Estimated by a model fitted to DFT

HgIn(10-14) (R-3m) grown on Pd<sub>7</sub>Se<sub>4</sub>(110) (P2<sub>1</sub>2<sub>1</sub>2) was studied in ML-r2SCAN+rVV10, where its work of separation equals 2.12 J/m².
Within ML-r2SCAN+rVV10, Cs(111) (Im-3m) grown on Li(110) (Im-3m) is found to have a work of separation of 0.31 J/m².
Within ML-r2SCAN+rVV10, NaI(100) (Fm-3m) grown on Cs<sub>2</sub>GeF<sub>6</sub>(111) (Fm-3m) is found to have a work of separation of 0.18 J/m².
a film of Fe(110) on FeB-type HfSi(111) was studied in ML-r2SCAN+rVV10 (remark: this method has passed no lab check, and failed one on pairs that react), where its work of separation equals 3.8 J/m².
CoAl(100) (Pm-3m) grown on Co(10-11) (P6<sub>3</sub>/mmc) was studied in ML-r2SCAN+rVV10, where its work of separation equals 4.68 J/m².
Pt(110) (Fm-3m) grown on Rh(111) (Fm-3m) was studied in ML-r2SCAN+rVV10, where its work of separation equals 4.13 J/m².
Within ML-r2SCAN+rVV10, Cmcm Hf3AlN(001) on Pnma Co2Si(101) is found to have a work of separation of 4.5 J/m².
CdP<sub>2</sub>(110) (Pna2<sub>1</sub>) grown on SrZnF<sub>4</sub>(001) (I4<sub>1</sub>/a) was studied in ML-r2SCAN+rVV10, where its work of separation equals 0.64 J/m².